According to ML-DFT (r2SCAN), Be2SnO4 (Imma) (at a temperature of 300 K) has an isotopically pure lattice thermal conductivity of 23.8 W/(m K).